Surrogate-model predictions for known or invented materials (not first-principles results)

Q: What does ML-r2SCAN give for Ra4ZrTi3O12 (P1, #1)?
A: The E_form is -3.4 eV per atom.

Task: estimate the ML-r2SCAN result for K2NaSi4As5Te2 (Cmc21, #36).
Answer: E_form -0.4 eV per atom

Task: estimate the ML-r2SCAN+U result for Sc15Fe5Te12O18 (P21).
Answer: E_form -2.5 eV per atom

Task: estimate the ML-r2SCAN+rVV10 result for Pu4AsTe2S (P2/m, #10).
Answer: E_form -1.6 eV per atom

Q: What does ML-r2SCAN+U+rVV10 give for Li2MnCl5 (Cm, #8)?
A: The E_form is -1.6 eV per atom.

Q: What does ML-r2SCAN give for Re3Ga (P42/n, #86)?
A: The E_form is 0.1 eV per atom.

Q: What does ML-r2SCAN+rVV10 give for AlInTiAg3 (P21/m, #11)?
A: The E_form is -0.1 eV per atom.

Q: What does ML-r2SCAN give for Zn2FeCo2Pt (P4/mbm)?
A: The E_form is -0.2 eV per atom.

Q: What does ML-r2SCAN+rVV10 give for LuGaSO6 (P321, #150)?
A: The E_form is -2.3 eV per atom.

Q: What does ML-r2SCAN give for Ti3Nb8Sn6Se28 (Pmm2, #25)?
A: The E_form is -0.9 eV per atom.

Task: estimate the ML-r2SCAN+rVV10 result for Fr2MnCl6 (Fm-3m).
Answer: E_form -1.8 eV per atom

Task: estimate the ML-r2SCAN+rVV10 result for Sr5Pb2Bi5F (Cmcm).
Answer: E_form -1.2 eV per atom